Sc2DyO4I [P4/mmm, No. 123], fluorine on the oxygen site / ML-DFT-HSE06 (remark: further charges may be stable; 4f levels left out) / (+/0) CTL above the VBM: 3.5 eV
Ga2NiCr [P4/mmm, No. 123] / ML-DFT-r2SCAN / bare plasma frequency ωpl: 4.1 eV
monolayer α-In2Se3 (tetrahedral In down) on Pb(110) / ML-r2SCAN+rVV10 with HSE06 band edges (remark: this method failed a lab check) / Ec − EF at the interface: 0.2 eV
Co6CrTi5 [Immm, No. 71] / ML-DFT-r2SCAN / elastic shear modulus: 95 GPa